Estimated by a model fitted to DFT

{"formula": "α-Al2O3", "case": "Si occupying one Al site as a nearest neighbour of an interstitial C atom", "xc": "surrogate HSE06", "remark": "shallow levels aren't counted", "position of the +3/+2 level above the VBM [eV]": 2.17}
{"formula": "monoclinic HfO2", "sg": "P21/c", "case": "nearest-neighbor pair of phosphorus on the oxygen site and substitutional phosphorus on the hafnium sublattice", "xc": "surrogate HSE06", "pair binding energy for a Fermi level at the host's own trapped hole's level [eV]": 0.37}